Machine-learning estimates, not calculations

With estimated r2SCAN+rVV10, we obtain for P4/mmm CoPt (100) on a P63/mmc Hf (0001) substrate a work of separation W_sep of 5.76 J/m^2. With estimated r2SCAN+rVV10, we obtain for P63/mmc TaS2 (0001) on a Cm ScAl3N4 (010) [wurtzite (11-20)] substrate (remark: this method failed a lab check: work of separation) a work of separation W_sep of 0.66 J/m^2.